Estimates, from a fitted model

Ag6Sn5 (C2/c, No. 15) is characterized by a room-temperature ML-estimated Vickers hardness of 2.2 gigapascals. LuSi is characterized by a room-temperature ML-estimated Vickers hardness of 7.6 gigapascals.